# Learned estimates of DFT results

## triclinic HgK4As2 in P-1, No. 2
ML-HSEsol results
total (electronic + ionic) dielectric constant: 8.8

## tetragonal Pb2GaV3F17 in P-42c, No. 112
ML-r2SCAN+U and HSE06 results
total (electronic + ionic) dielectric constant: 12.8

## monoclinic V3Na2KF18 in P2_1/c, No. 14
ML-DFT-r2SCAN results
total (electronic + ionic) dielectric constant: 6.14

## trigonal TcCs4TeCl12 in P-31m, No. 162
ML-r2SCAN and r2SCAN+rVV10 results
total (electronic + ionic) dielectric constant: 6.10